1. Re3CoOs(111) slab in Ama2: ML-DFT-r2SCAN specific surface energy 3.25 J/m²
2. melt-quenched amorphous Sb21Si11Ge17Se51: ML-r²SCAN+D3 (remark: a learned potential made the glass) formation energy -0.18 eV atom⁻¹
3. Nd9HfCu21Sb12(100) slab in C2/m: ML-DFT-r2SCAN specific surface energy 0.97 J/m²
4. BaBPO5 in P3221: ML-DFT-r2SCAN (remark: without LO-TO splitting) top zone-centre optical mode 1239 cm⁻¹